Predictions of a model fitted to DFT for possibly hypothetical materials.

We ran ML-HSE06+SOC on indium arsenide/HgxCd1−xSe (x = 0.4375) on a (001) GaSb substrate (remark: this method failed a lab check) and found that its valence band lineup (first layer measured from the second layer) is 0.43 eV.
We ran ML-r²SCAN+rVV10 on the GaSb3S6 (110) surface (P21/m) (from the bulk band edges) and found that its valence band maximum below the vacuum level is 5.66 eV.